Within ML-r2SCAN+rVV10, LiF(001) covered by CuZn(110) (remark: this method failed a lab check) is found to have a work of separation (WoS) of 0.31 J/m². Within ML-r2SCAN+rVV10, B-ended VB2(0001) covered by Zr(0001) (remark: this method failed a lab check) is found to have a work of separation (WoS) of 5.86 J/m². rutile-type GeO2(100) covered by Ta(110) was studied in ML-r2SCAN+rVV10 (remark: this method failed a lab check), where its work of separation (WoS) equals 3.90 J/m². diamond-type C(001) covered by Rh(111) was studied in ML-r2SCAN+rVV10 (remark: this method failed a lab check), where its work of separation (WoS) equals 4.11 J/m². Li3PO4(110) covered by Ca(001) was studied in ML-r2SCAN+rVV10 (remark: this method failed a lab check), where its work of separation (WoS) equals 0.46 J/m². Within ML-r2SCAN+rVV10, Y2Si2O7(110) covered by K(110) (remark: this method failed a lab check) is found to have a work of separation (WoS) of 0.43 J/m². Within ML-r2SCAN+rVV10, Sc(0001) on TiAl-ended Ti3AlN(001) (antiperovskite structure) (remark: this method failed a lab check) is found to have a work of separation (WoS) of 2.79 J/m². Within ML-r2SCAN+rVV10, V-ended VB2(0001) covered by Ga(010) (remark: this method failed a lab check) is found to have a work of separation (WoS) of 3.78 J/m².